Crystal  Space group  Functional  Static dielectric constant ε0
LuOCl  P4/nmm  ML-r2SCAN and r2SCAN+rVV10  14.6
AsO₂  C2/m  ML-r2SCAN+U and HSE06  15.6